Machine-learning estimates, not calculations

1. Ti(0001) on a Mg-terminated KMgF3(001) (cubic perovskite structure) substrate: surrogate r²SCAN+rVV10 (remark: this method failed a lab check: a work of adhesion's change between two substrates) interfacial work of separation 0.79 J m-2
2. Ga(010) on a CaCO3(10−14) (calcite structure) substrate: surrogate r²SCAN+rVV10 (remark: this method failed a lab check: a work of adhesion's change between two substrates) interfacial work of separation 0.48 J m-2
3. orthorhombic V3B4(001)/trigonal BaMg2P2(10-11): surrogate r²SCAN+rVV10 (remark: this method failed a lab check: work of separation) interfacial work of separation 1.55 J m-2
4. orthorhombic V2C(010)/cubic BeS(110): surrogate r²SCAN+rVV10 (remark: this method failed a lab check: work of separation) interfacial work of separation 2.37 J m-2
5. orthorhombic LaRh(001)/trigonal MgBr2(0001): surrogate r²SCAN+rVV10 (remark: this method failed a lab check: work of separation) interfacial work of separation 0.35 J m-2
6. cubic Ni(110)/cubic ZnGa2O4(110): surrogate r²SCAN+rVV10 (remark: this method failed a lab check: work of separation) interfacial work of separation 1.82 J m-2
7. Cmcm HfGe2(010) on F-43m BAs(110): surrogate r²SCAN+rVV10 (remark: this method failed a lab check: work of separation) interfacial work of separation 2 J m-2
8. hexagonal SrPd5(10-10)/tetragonal Mo5Ge3(101): surrogate r²SCAN+rVV10 interfacial work of separation 3.7 J m-2
9. hexagonal Ru(10-10)/orthorhombic PtSi(100): surrogate r²SCAN+rVV10 interfacial work of separation 4.17 J m-2
10. tetragonal Ta2Si(112)/hexagonal InGaO3(10-12): surrogate r²SCAN+rVV10 (remark: this method failed a lab check: work of separation) interfacial work of separation 2.84 J m-2
11. orthorhombic W2C(101)/trigonal SrZn2P2(0001): surrogate r²SCAN+rVV10 (remark: this method failed a lab check: work of separation) interfacial work of separation 2.48 J m-2
12. orthorhombic Zr3AlN(010)/trigonal Ti6O(0001): surrogate r²SCAN+rVV10 interfacial work of separation 3.79 J m-2
13. cubic ThN(110)/cubic YIr2(111): surrogate r²SCAN+rVV10 interfacial work of separation 2.76 J m-2
14. Pm-3m YMg(111) on P-3m1 CaMg2Sb2(0001): surrogate r²SCAN+rVV10 (remark: this method failed a lab check: work of separation) interfacial work of separation 1.62 J m-2
15. cubic Sr3BiN(110)/cubic CdF2(110): surrogate r²SCAN+rVV10 interfacial work of separation 1.73 J m-2
16. tetragonal Ba2Nb5O9(001)/tetragonal AlInAs2(001) [zincblende (100)]: surrogate r²SCAN+rVV10 (remark: this method failed a lab check: work of separation) interfacial work of separation 1.19 J m-2